Surrogate-model predictions for materials that may not exist (not simulated directly)

ML-r2SCAN+rVV10 run on C6H11Na2Cl5N2O3 in P-1 finished: formation energy = -0.7 eV per atom
ML-r²SCAN run on Sc5Pt4Ga in P4/mmm, #123 finished: formation energy = -1.2 eV per atom
ML-r²SCAN run on LiGa2Pd6Au in P1, #1 finished: formation energy = -0.5 eV per atom
ML-r2SCAN+rVV10 run on NaMnPu2Br8 in P2/m finished: formation energy = -1.8 eV per atom
ML-r²SCAN run on Ti7Al3 in R-3m finished: formation energy = -0.3 eV per atom
ML-r²SCAN run on Ba3FeTaTcTe9 in P4mm, #99 finished: formation energy = -0.9 eV per atom
ML-r²SCAN run on Y2PtAuBC in P-3m1 finished: formation energy = -0.8 eV per atom
ML-r2SCANh run on BaLaAlTiO6 in P42/mmc, #131 finished: formation energy = -3.5 eV per atom
ML-r²SCAN run on HfVAs in P4/nmm, #129 finished: formation energy = -0.9 eV per atom
ML-r2SCAN+rVV10 run on Ga21Ag5Sb4Te28 in C2, #5 finished: formation energy = -0.3 eV per atom
ML-r2SCAN+rVV10 run on Ga3Ge2S5 in R-3m, #166 finished: formation energy = -0.5 eV per atom
ML-r²SCAN run on Nb9W in Cmmm, #65 finished: formation energy = 0.0 eV per atom
ML-r²SCAN run on Pt4NiSi4 in C2/m, #12 finished: formation energy = -0.6 eV per atom
ML-r²SCAN run on ScAlSiO5 in P21/c, #14 finished: formation energy = -3.4 eV per atom
ML-r²SCAN run on Sr2Ag3Ge in Fmmm finished: formation energy = -0.3 eV per atom
ML-r²SCAN run on AlP2 in C2/m finished: formation energy = -0.4 eV per atom